{"formula": "Ac4Se3O3", "sg": "P3m1", "xc": "ML-DFT-r2SCAN", "bulk modulus [GPa]": 74}